| Formula | Space group | Functional | Daylight transmittance of a 10 nm film [%] |
|---|---|---|---|
| Ag₄Pd₁₅Sr | #123 | ML-r2SCAN | 28 |
| In₂Al₈DyCa₃ | #166 | ML-r2SCAN | 16 |
| NbCu3Zn2 | P4/mmm | ML-r2SCAN | 42 |
| Ag₃ScP₂ | #12 | ML-r2SCAN | 23 |
| AlMn₄C₂P | #187 | ML-r2SCAN | 19 |
| Ga₂Zn₂MgBa | #10 | ML-r2SCAN | 16 |
| Pd₄Zn₄TiZr₃ | #188 | ML-r2SCAN | 22 |
| ScNbCu | P4/nmm | ML-r2SCAN | 21 |
| AlCo₂Sc₂B | #71 | ML-r2SCAN | 25 |
| Nb₂Cr₂SrO₆ | #123 | ML-r2SCAN | 46 |
| In₃Al | #26 | ML-r2SCAN+rVV10 | 12 |
| Pt₁₄Fe₂AlTi₈Sc₇ | #59 | ML-r2SCAN | 27 |